Machine-learning estimates, not calculations

ML-predicted r²SCAN+rVV10 predicts that Fd-3m Si(110) on Immm Sr2PdO3(001) has a work of separation of 1.33 J/m².
ML-predicted r²SCAN+rVV10 gives the cubic La(111)/monoclinic ZrSe₃(001) interface (remark: this method failed a lab check: work of separation) a work of separation of 2.1 J/m².
ML-predicted r²SCAN+rVV10 predicts that the MAX-phase Ti₂GaN(0001)/rhombohedral Ga₂O₃(01-12) interface (remark: this method failed a lab check: work of separation) has a work of separation of 4.22 J/m².
ML-predicted r²SCAN+rVV10 predicts that NaCl(110) covered by Cr(110) (remark: this method failed a lab check: a work of adhesion's change between two substrates) has a work of separation of 0.73 J/m².
ML-predicted r²SCAN+rVV10 gives the cubic MgAg(100)/hexagonal Tm(10-11) interface a work of separation of 2.54 J/m².
ML-predicted r²SCAN+rVV10 gives the cubic ScPd₃(111)/L10 NbIr(101) interface a work of separation of 4.24 J/m².
ML-predicted r²SCAN+rVV10 predicts that the trigonal IrGe₄(10-11)/tetragonal InGaAs₂(100) [zincblende (110)] interface (remark: this method failed a lab check: work of separation) has a work of separation of 0.99 J/m².
ML-predicted r²SCAN+rVV10 gives Pm-3m HoTl(111) on P-3m1 ThCu2P2(0001) (remark: this method failed a lab check: work of separation) a work of separation of 1.89 J/m².